{"compound": "CuCd(CrO4)2", "space_group": "C2/m", "method": "ML-DFT-r2SCAN", "conduction-band density-of-states effective mass [mₑ]": 8.5}
{"compound": "Rb3CeY3S8", "space_group": "R-3m", "method": "ML-r2SCAN+rVV10", "conduction-band density-of-states effective mass [mₑ]": 24.7}
{"compound": "BeB4S7", "space_group": "C2", "method": "ML-DFT-r2SCAN", "conduction-band density-of-states effective mass [mₑ]": 0.58}
{"compound": "RbLaGeS4", "space_group": "P2_1/m", "method": "ML-r2SCAN+rVV10", "conduction-band density-of-states effective mass [mₑ]": 1.87}
{"compound": "Ba2SeS", "space_group": "I4_1/amd", "method": "ML-r2SCAN+rVV10", "conduction-band density-of-states effective mass [mₑ]": 1.00}
{"compound": "NiBeV2O6", "space_group": "Cm", "method": "ML-r2SCAN+U", "conduction-band density-of-states effective mass [mₑ]": 9.1}
{"compound": "Se8H16Bi4Ge2", "space_group": "P2_1/c", "method": "ML-r2SCAN+rVV10", "conduction-band density-of-states effective mass [mₑ]": 0.92}
{"compound": "CaLaSbSe", "space_group": "R3m", "method": "ML-r2SCAN+rVV10", "conduction-band density-of-states effective mass [mₑ]": 0.86}
{"compound": "CoSiO3", "space_group": "C2/c", "method": "ML-r2SCAN+U", "conduction-band density-of-states effective mass [mₑ]": 23.5}
{"compound": "InF3", "space_group": "Cmcm", "method": "ML-DFT-r2SCAN", "conduction-band density-of-states effective mass [mₑ]": 0.54}
{"compound": "Tl2TcCl2F4", "space_group": "C2/m", "method": "ML-r2SCAN+rVV10", "conduction-band density-of-states effective mass [mₑ]": 15.7}
{"compound": "RbPdH4", "space_group": "P2/c", "method": "ML-DFT-r2SCAN", "conduction-band density-of-states effective mass [mₑ]": 1.37}